Rough figures, taken from calculations and perturbed at random.

Method: approximate HSE06; property: pair binding energy ((Cd_Ga–Mn_Ga)^• formed from Cd_Ga^× + Mn_Ga^•, positive means attraction); structure: a Cd–Mn defect pair (Cd_Ga–Mn_Ga) in hexagonal GaN; value: about 0.86 eV.
The entry for the InxGa1−xAs (x = 0.9375)–In0.3125Al0.25Ga0.4375As0.3125Sb0.6875 heterointerface, strained to In0.9375Al0.0625As (001) records the approximate HSE06 + SOC conduction band offset Ec(In0.3125Al0.25Ga0.4375As0.3125Sb0.6875) − Ec(In0.9375Ga0.0625As) as about 0.89 eV.
Applied to the interface of AlN on GaN(0001), approximate HSE06 gives the valence band offset Ev(AlN) − Ev(GaN) as -0.6 eV.
Property: valence band offset Ev(ZnSe) − Ev(Gd3BiO3); system: the cubic ZnSe (110)/monoclinic Gd3BiO3 (100) heterojunction (remark: 4f levels left out); approximate r2SCAN+rVV10 with HSE06 band edges value: about -2.2 eV.
In the approximate HSE06 description of a N-vacancy complex (N_Si–V_Si) in diamond cubic Si (#227), the pair binding energy (EF at midgap, positive means attraction) is 2.6 eV.
For the E_seg (from bulk Si) for C_Si at the GaP/Si(001) heterointerface (0.84×10¹⁴ per cm²), the approximate r2SCAN value is -0.48 eV.
The approximate HSE06 data give the E(+1/−1) - E_VBM for a C–F defect pair (C_Si–F_i) in zinc-blende Si0.5Ge0.5 (#216, an ordered alloy) (remark: C_Si–F_i(+1) can rearrange into a lower defect; C_Si–F_i(-1) can rearrange into a lower defect) as about 0.87 eV.
The approximate HSE06 value of the energy barrier for migration along [0 1 0] for Br migration by the interstitial mechanism in YF3 (Pnma, orthorhombic, charge +1) is 0.99 eV.
The short answer is that the approximate HSE06 pair binding energy (neutral defects, positive means attraction) for La on Hf's site next to Nb on Hf's site in monoclinic HfO2 (P21/c) is 2.6 eV.
For carbon substituted for germanium or silicon at the interface of Ge grown on Si(111) (1.95×10¹⁴ per cm²), the partitioning energy (bulk Ge minus bulk Si) at the approximate HSE06 level of theory is 0.3 eV.
In the approximate HSE06 description of Al on Ga's site next to In on Ga's site in beta-Ga2O3 (C2/m), the pair binding energy (neutral defects, positive means attraction) is 0.13 eV.
For Si-site Sb at the junction of amorphous Ti0.50Si0.50 with Si (sample no. 15, layer 2, site no. 4, local environment: 1 Ti, 4 Si), the segregation energy ΔE_seg vs. bulk expected from approximate r2SCAN (Ansatz, on VASP's structure) is -0.7 eV.
Note on Sb substituting for As or P at the In0.5Al0.5As/InP(001) interface (0.72×10¹⁴ per cm²): segregation energy from bulk In0.5Al0.5As with approximate r2SCAN is -0.1 eV.
Our approximate r2SCAN+rVV10 with HSE06 band edges estimate of the conduction band offset Ec(MgI2) − Ec(PbI2) for a bilayer with MgI2 on top of PbI2 is about 1.36 eV.
The predicted metastable E(−1/−2) - E_VBM for a F–vacancy defect pair (F_O–V_O) in ferroelectric orthorhombic HfO2, using approximate r2SCAN, is about 4.95 eV.
The predicted separation work for a film of hexagonal Ti2GaN (10-10) on cubic NdTe (100), using approximate r2SCAN+rVV10, is 0.60 J/m².
According to approximate r2SCAN, the energy at the Ge site in the second atomic layer of Si0.5Ge0.5 relative to the main interface site for B_Ge or B_Si at the Si0.5Ge0.5/Si(110) interface (1.19×10¹⁴ per cm²) (remark: the alloy is an ordered stand-in) equals 0.06 eV.
